Estimates, from a fitted model

Columns: ML-estimated formation enthalpy [eV/at.]; ML-estimated Debye temperature θ_D [K]; ML-estimated coefficient of thermal conductivity [W/(m K)]
K2Br2O4: -0.82, 202, 1.53
NiEu3Al6: -0.47, 311, 9.8
MgS3 (P4/mmm, No. 123): -0.86, 341, 3.08
CeRbK2Cl6: -2.43, 185, 0.84
OsBi2: 0.20, 185, 2.81
Rh2TeS6: -0.42, 344, 6.0
KTeHF6: -2.25, 211, 0.74
BiO0.84Se0.16I: -0.87, 142, 0.80
SnAg8Te6: -0.17, 142, 0.268
LiH2WNO3: -1.50, 293, 2.11
Nb0.29Ta0.71CoO4: -2.28, 513, 3.48
TaZr9N4: -1.22, 347, 14.4
SrSn3: -0.49, 196, 12.7
Y2BaS4: -2.46, 300, 1.89
Re0.11W0.89O3: -2.11, 370, 5.7
ZnGa: -0.06, 293, 74
MoPb6 (Fm-3m): 0.09, 97.8, 7.4
Li4N: -0.38, 602, 30.3
CrSr3O6: -2.73, 337, 2.31
CaTeAs2O8: -1.77, 334, 1.91
TbNdP2O8: -3.38, 477, 3.82
BaHOCl: -2.39, 221, 1.86
CeNCl: -2.25, 312, 4.03
BeTi3Y2Se10 (I4/mmm, No. 139): -1.44, 253, 0.77
ZrCo3: -0.29, 343, 24.4
HICl: -0.25, 125, 1.21
Y3K3N4: -1.04, 355, 3.42
Eu0.92Sr0.08O: -3.14, 342, 2.10
Zn6TmSb5: -0.28, 226, 2.19
Ce0.9La0.1S1.85: -2.23, 307, 1.41
Y5As3: -1.38, 298, 3.29
AuCsCl4 (P21/c, No. 14): -1.09, 112, 0.68